{"formula": "Al8Si", "sg": "I4/mmm", "xc": "ML-r2SCAN meta-GGA", "plasma frequency [eV]": 9.91}